Calculated results with some random noise added

With approximate r2SCAN, we obtain for the +2 state of the Pt interstitial in Y2O3 (bixbyite) an activation energy for migration (in all three dimensions) of 1.51 eV.

Calculations on interstitially diffusing Pt with charge +2 in YF3 (orthorhombic) with approximate r2SCAN yield a rate-limiting migration barrier (along [0 1 0]) of 2.24 eV.